compound, space group, system, functional, remark, result
HoBi2O4Br, C2/m, -, ML-r2SCAN, -, F_vib(50 K) 45.8 meV atom⁻¹
BiFePSe5H, "P-1, No. 2", -, ML-r2SCAN+U, -, F_vib(50 K) 47.7 meV atom⁻¹
amorphous Al0.5In0.39Zr0.11O1.55, -, -, ML-r2SCAN+rVV10, a learned potential made the glass, average coordination number of the cations 5.13
PtTa2LaO8, "Cc, No. 9", "(010) slab, from the bulk band edges", ML-HSE06, -, EA 4.35 eV
Ni6Au, R-3m, -, ML-r2SCAN, -, imaginary part of the interband dielectric function at 0.5 eV 80
ZnRh2Zr, "Fm-3m, No. 225", -, ML-r2SCAN, -, imaginary part of the interband dielectric function at 1.25 eV 39.4
Ge2MnTe5, Pmma, -, ML-r2SCAN+rVV10, -, maximum atomic magnetic moment μ_max 4.3 Bohr magnetons
GaCu3, "Pm-3m, No. 221", -, ML-r2SCAN, -, reflectance R(λ_dip) 49.7 %
Hf2InGeTe2, "P-4m2, No. 115", -, ML-r2SCAN+rVV10, -, imaginary part of the interband dielectric function at 1 eV 11.1
Pnma YF3(010) on P212121 Rb2S5(001), -, -, ML-r2SCAN+rVV10 with HSE06 band edges, -, conduction band offset E_c(YF3) − E_c(Rb2S5) 2.67 eV
Ag2Mg10La, "P1, No. 1", -, ML-r2SCAN, -, fraction of daylight transmitted by a 10-nm-thick film 24.4 %
La3Rh4Y, "R-3m, No. 166", -, ML-r2SCAN, -, unscreened Drude plasma energy 3.67 eV